Estimates from a network trained on simulations for possibly hypothetical materials (not first-principles results):

With ML-r²SCAN, we obtain for monoclinic Sc₂Ni₂Ge (#15) a LSPR quality factor −ε′/ε″ (λ = 633 nm) of 0.1.